Estimated by a model fitted to DFT

With estimated HSE06, we obtain for the F_i-Fe_i pair in diamond cubic Si (space group Fd-3m) (remark: shallow levels aren't counted) a +2/+1 charge-state transition energy above the VBM of 0.1 eV.
With surrogate HSE06, we obtain for the C_La-S_O pair in A-type La2O3 (remark: shallow levels aren't counted) an energy of the -3/-4 transition above the valence band top of 4.44 eV.
Calculations on the nearest-neighbour configuration of one Zr atom in place of a host C atom and the B_C substitutional defect in 4H-SiC (space group P63mc) with ML-HSE06 (remark: shallow levels aren't counted) yield a transition level above valence band (+3/+2) of 0.03 eV.
Calculations on Se on the N sublattice adjacent to a single C atom replacing N in β-Si3N4 (space group P63/m) with estimated HSE06 (remark: shallow levels aren't counted) yield a ε(0/-2) above the valence band maximum of 5.13 eV.
With ML-estimated HSE06, we obtain for Ti at a W site beside Ti on the W site in 2H-WSe2 (space group P63/mmc) (remark: shallow levels aren't counted) a transition level for 0/-1 relative to the VBM of 0.1 eV.
Calculations on As on O's site next to Re on In's site in bixbyite In2O3 with ML-HSE06 (remark: shallow levels aren't counted) yield an energy of the +3/+2 transition above the valence band top of 1.76 eV.
With ML-predicted HSE06, we obtain for the Fe_Zn-N_i pair in cubic ZnS (remark: shallow levels aren't counted) a transition level above valence band (+1/0) of 0.76 eV.
Calculations on a vacancy on the N site paired with a Ga_i interstitial in wurtzite GaN with ML-estimated HSE06 (remark: shallow levels aren't counted) yield a location of ε(+3/+2) above the valence band edge of 1.19 eV.